A fitted model's guesses for real and hypothetical materials.

At the ML-r2SCAN meta-GGA level, CdIr2S4 (Fd-3m) shows a strongest infrared line of 303 cm-1. At the ML-r2SCAN meta-GGA level, GdAs5 (P21/m) shows a distance to the next valence band of its spin of 0.170 eV. At the ML-r2SCAN meta-GGA level, ScIn5GaAl5O18 (Cm) shows a largest shear thickness coupling k2 of 1.2 %. At the ML-r²SCAN+rVV10 shifted to the HSE06 gap level, Li2InHCl6 (P1) shows an onset of direct absorption at 10 per μm of 5.63 eV. According to ML-r2SCAN meta-GGA, YRh2Al9 (I41/amd) has an absorption of a small sphere in water (700 to 1350 nm) of 3.79 μm²/μm³. At the ML-r2SCAN meta-GGA level, Mo2CoPt (Pmm2) shows a daylight through a 10 nm film of 11.8 %. At the ML-r²SCAN+rVV10 with HSE06 band edges level, a Mo self-interstitial in WMoSe4 (Cmm2) (defect formation energy minimized over growth conditions) (remark: further charges may be stable) shows a formation energy with Fermi level at valence band top (charge +2) of 3.27 eV. According to ML-r2SCAN meta-GGA, Ag2InAl3 (P-4m2) has a bulk over shear modulus of 2.86. According to ML-r²SCAN+rVV10, Ca7Tm5Sn42Bi17 (P4/mmm) has a daylight through a 10 nm film of 15.4 %. According to ML-HSE06 hybrid DFT, Ba3In2Sb4 (C2/c) has an estimated band gap with spin-orbit coupling of 0.77 eV. According to ML-r²SCAN shifted to the HSE06 gap, Ba6Li2Ga3P8 (Pnnm) has an efficiency of an ideal solar cell 0.5 μm thick by direct absorption of 16.5 %. At the ML-r2SCAN meta-GGA level, YFePd4 (F-43m) shows a formation energy with spin-orbit coupling of -0.43 eV/atom.